At the ML-r²SCAN+rVV10 with HSE06 band edges level, the LaAlO3 (10−14) (rhombohedral perovskite structure)/CuAu (101) interface shows a barrier height ΦBn of 1.84 eV.

At the ML-r²SCAN with hybrid band edges level, Ho0.6Al0.4O1.5 in contact with WS2 monolayer (remark: a learned potential made the glass; this method failed a lab check; 4f levels left out) shows a conduction band offset (insulator relative to the semiconductor) of 2.84 eV.

According to ML-DFT-r2SCAN, Si0.83Sr0.17O1.331N0.333 glass (remark: a learned potential made the glass) has a formation energy per atom of -2.56 eV per atom.

According to ML-r²SCAN with HSE06 band edges, a Li-for-Hg substitution (Li_Hg) in Zn3Hg3Se4S2 (space group Pm) (remark: further charges may be stable) has a (0/-) level relative to the valence band maximum of 0.01 eV.